Rough figures, taken from calculations and perturbed at random

rutile GeO2 (P42/mnm), N_O substitutional defect next to substitutional As on the Ge site; approximate HSE06; complex binding energy, As_Ge(+1) + N_O(-1) → As_Ge–N_O(0): 0.97 eV
monoclinic Ga2O3, Ga vacancy next to Be substituting for Ga; approximate HSE06 (remark: Be_Ga–v_Ga(0) can rearrange into a lower defect; Be_Ga–v_Ga can rearrange into a lower defect; v_Ga(+1) can rearrange into a lower defect; the host may rearrange around v_Ga(+1); v_Ga can rearrange into a lower defect); defect-pair binding energy for Be_Ga(-1) + v_Ga(+1) → Be_Ga–v_Ga(0): 0.6 eV
wurtzite GaN, Ca on Ga's site next to In on Ga's site; approximate HSE06; binding energy of the +1 complex: -0.29 eV
zinc-blende GaAs (F-43m), complex of In in place of one Ga atom and interstitial H; approximate HSE06; complex binding energy, In_Ga(0) + H_i(+1) → In_Ga–H_i(+1): 0.55 eV